Neither calculated nor measured, every value below is a machine-learned model's estimate of what the named method would find. Some random noise has been added.

For substitutional N on the Ge site and the B interstitial side by side in Ge, the neutral-state binding energy at the ML-predicted HSE06 level of theory is 3.9 eV.
The ML-predicted HSE06 number for the trap binding energy (last interstitial only, all species neutral, positive if trapped) of the Co_i defect trapped by a complex of one vacancy and two Mg on adjoining lattice sites in Ge (Fd-3m) is 1.5 eV.
Checked the ML-predicted HSE06 neutral complex binding energy for La occupying one Si site and vanadium substituting for Ge side by side in SiGe (F-43m) and got 3.2 eV.
Evaluating the interstitial-to-cluster binding energy for interstitial Ag added to a single Be4V defect in germanium (remark: all defects neutral) with ML-predicted HSE06 gives about 2.95 eV.
If you need the binding energy (separated minus paired, all defects neutral) for a complex of Sr occupying one Ge site and a vacant Ge site at nearest-neighbour separation in germanium, ML-predicted HSE06 gives 2.4 eV.
The ML-predicted HSE06 number for the pair stabilization energy (energy saved by combining two neutral defects into a neutral complex) of the nearest-neighbour pair of substitutional Zr on the Si site and interstitial Pd in SiGe, ordered as zinc blende (the real alloy is random) is about 1.9 eV.
For one F atom in place of a host Ge atom next to substitutional Al on the Ge site in SiGe, the complex binding energy (sum of the two neutral formation energies minus that of the neutral pair) expected from ML-predicted HSE06 is 1.3 eV.
Applied to a defect pair in SiGe (F-43m) with one Be atom in place of a host Ge atom next to an extra Mn atom between lattice sites, ML-predicted HSE06 gives the pair binding strength (energy by which the neutral pair lies below its separate neutral constituents) as 2.07 eV.
Question: For the Na_i defect added to a complex of one vacancy and four Sb on adjoining lattice sites in silicon, what is the trapping energy (energy released when the neutral cluster binds one more neutral interstitial) in ML-predicted HSE06? Answer: 1.1 eV.
The ML-predicted HSE06 result for the pair binding energy (neutral charge states, negative if unbound) of one Pd atom in place of a host Ge atom and one Sc atom in place of a host Ge atom in adjacent positions in the SiGe, ordered as zinc blende (the real alloy is random) lattice is about 1.0 eV.
This section concerns Na at an interstitial site attached to the dopant-decorated vacancy P3V in Ge, whose trapping energy (energy released when the neutral cluster binds one more neutral interstitial) in ML-predicted HSE06 is 2.8 eV.
